# Properties predicted by machine learning for real and hypothetical materials (not simulated directly)

According to ML-r2SCAN+SOC, ordered TiSi1.5Ge0.5N4 in No. 4 has a r2SCAN gap with SOC of 2.2 eV. According to ML-r2SCAN, BaPd5Sb2 in Immm has an interband imaginary permittivity ε″ at 1.5 eV of 16. According to ML-r2SCAN, BiPt3 in No. 221 has a reflectance (λ = 633 nm) of 59 %. At the ML-r2SCAN level, YFe3Cu4N8 in I4/mmm shows an interband imaginary permittivity ε″ at 2 eV of 16.